Machine-learning estimates for known or invented materials (not simulated directly).

1. non-crystalline gallium-silicon-antimony-tellurium (12 at.% Ga, 5 at.% Si, 30 at.% Sb and 53 at.% Te): ML-r2SCAN+D3 (remark: a learned potential made the glass) estimated band gap excluding tail states 1.11 eV